- TiPt$_{2}$ [Immm, orthorhombic]: ML-r2SCAN, quasi-harmonic to first order mean linear thermal expansion coefficient at room temperature from r2SCAN 10 ×10⁻⁶ K⁻¹
- FeB$_{4}$Ge$_{3}$ [Im-3m, cubic]: ML-r2SCAN, quasi-harmonic to first order mean linear thermal expansion coefficient at room temperature from r2SCAN 11 ×10⁻⁶ K⁻¹
- ScBi$_{4}$Te$_{7}$Pb$_{12}$ [Fmmm, orthorhombic]: ML-DFT-r2SCAN average linear thermal expansion coefficient at room temperature 21 ×10⁻⁶ K⁻¹
- MgRh$_{3}$Si$_{4}$ [P2$_{1}$/m, monoclinic]: ML-DFT-r2SCAN average linear thermal expansion coefficient at room temperature 9 ×10⁻⁶ K⁻¹
- Sr$_{14}$Y$_{6}$Pd$_{6}$Pb$_{2}$O$_{37}$ [Fd-3m, cubic]: ML-DFT-r2SCAN average linear thermal expansion coefficient at room temperature 9 ×10⁻⁶ K⁻¹
- FeZrCu2 [P3]: ML-r2SCAN, quasi-harmonic to first order mean linear thermal expansion coefficient at room temperature from r2SCAN 12 ×10⁻⁶ K⁻¹
- Mg$_{2}$Zr$_{4}$In$_{6}$Ir$_{9}$ [P4$_{2}$/mcm, tetragonal]: ML-r2SCAN, quasi-harmonic to first order mean linear thermal expansion coefficient at room temperature from r2SCAN 9 ×10⁻⁶ K⁻¹
- Ti$_{6}$V$_{6}$N$_{13}$ [P4mm, tetragonal]: ML-DFT-r2SCAN average linear thermal expansion coefficient at room temperature 7 ×10⁻⁶ K⁻¹
- In3SiNi8P4 [P1]: ML-r2SCAN, quasi-harmonic to first order mean linear thermal expansion coefficient at room temperature from r2SCAN 13 ×10⁻⁶ K⁻¹
- Ta$_{3}$W$_{2}$Rh [P4/mmm, tetragonal]: ML-r2SCAN, quasi-harmonic to first order mean linear thermal expansion coefficient at room temperature from r2SCAN 6 ×10⁻⁶ K⁻¹
- GdAgSn$_{2}$ [P4/mmm, tetragonal]: ML-r2SCAN, quasi-harmonic to first order mean linear thermal expansion coefficient at room temperature from r2SCAN 18 ×10⁻⁶ K⁻¹
- Ca$_{4}$SiO$_{6}$ [C222, orthorhombic]: ML-r2SCAN, quasi-harmonic to first order mean linear thermal expansion coefficient at room temperature from r2SCAN 12 ×10⁻⁶ K⁻¹
- Cu$_{2}$MnTe$_{2}$ [P-3m1, trigonal]: ML-r2SCAN, quasi-harmonic to first order mean linear thermal expansion coefficient at room temperature from r2SCAN 20 ×10⁻⁶ K⁻¹
- LaOs2Ge2 [I4/mmm]: ML-DFT-r2SCAN average linear thermal expansion coefficient at room temperature 8 ×10⁻⁶ K⁻¹
- Ba6ErCr3Ru6O27 [Cc]: ML-r2SCAN, quasi-harmonic to first order mean linear thermal expansion coefficient at room temperature from r2SCAN 8 ×10⁻⁶ K⁻¹
- Zr$_{4}$Sc$_{4}$Ag [P-3m1, trigonal]: ML-DFT-r2SCAN average linear thermal expansion coefficient at room temperature 9 ×10⁻⁶ K⁻¹
- GaRaO3 [I4/mcm]: ML-r2SCAN, quasi-harmonic to first order mean linear thermal expansion coefficient at room temperature from r2SCAN 15 ×10⁻⁶ K⁻¹
- Rh$_{3}$Ge [Pm-3m, cubic]: ML-r2SCAN, quasi-harmonic to first order mean linear thermal expansion coefficient at room temperature from r2SCAN 11 ×10⁻⁶ K⁻¹
- CaSc$_{7}$Mn$_{7}$CoGe$_{24}$ [R3m, rhombohedral]: ML-DFT-r2SCAN average linear thermal expansion coefficient at room temperature 15 ×10⁻⁶ K⁻¹
- Y$_{2}$GaSi [P2$_{1}$/m, monoclinic]: ML-r2SCAN, quasi-harmonic to first order mean linear thermal expansion coefficient at room temperature from r2SCAN 10 ×10⁻⁶ K⁻¹
- Y$_{4}$Ir$_{3}$Si [Pmm2, orthorhombic]: ML-r2SCAN, quasi-harmonic to first order mean linear thermal expansion coefficient at room temperature from r2SCAN 10 ×10⁻⁶ K⁻¹
- NaSrZn [P-3m1, trigonal]: ML-r2SCAN, quasi-harmonic to first order mean linear thermal expansion coefficient at room temperature from r2SCAN 28 ×10⁻⁶ K⁻¹
- Nb$_{2}$Sn [R-3m, rhombohedral]: ML-r2SCAN+rVV10 average linear thermal expansion coefficient at room temperature 7 ×10⁻⁶ K⁻¹
- CaCu$_{2}$B [P2$_{1}$/c, monoclinic]: ML-r2SCAN, quasi-harmonic to first order mean linear thermal expansion coefficient at room temperature from r2SCAN 13 ×10⁻⁶ K⁻¹